Properties predicted by machine learning.

compound & symmetry & functional & electronic polarisability [Å³ per formula unit] \\
\hline
PtRu2Te2O10 & P-1, no. 2 & ML-r²SCAN+U and HSE06 & 31.3 \\
CSeS & P21/c, no. 14 & ML-HSE06 & 8.5 \\